# A fitted model's guesses for real and hypothetical materials (not simulated directly)

compound  symmetry  case  functional  remark  result
Ni₆IrZn₃  P2₁/m  (001) face  ML-r²SCAN  -  E_surf 1.88 J m-2
InGaSe₃  R3̄m  -  ML-r²SCAN+rVV10  -  bulk elastic modulus 32.3 GPa
C₁₉H₁₅BrN₂O  P1̄  (001) face, from the bulk band edges  ML-r²SCAN  -  ionization energy 5.33 eV
BaAg₅In₂  Immm  -  ML-r²SCAN  -  bulk elastic modulus 56 GPa
a-Te₅₃Mo₄₇  -  -  ML-r²SCAN  a learned potential made the glass; the modulus is about 15% above a fully relaxed glass's  Young's modulus (Y) 40.4 GPa
Y₂Sc₃Cu₂  C2/m  -  ML-r²SCAN  -  plasma frequency 1.99 eV
HoRh (110)/cubic La₂O₃ (110) interface  -  -  ML-r²SCAN+rVV10  this method failed a lab check  ideal work of separation 1.57 J m-2
Cu₂Au₄ZrGe  R3̄m  -  ML-r²SCAN  -  formation enthalpy -0.15 eV/atom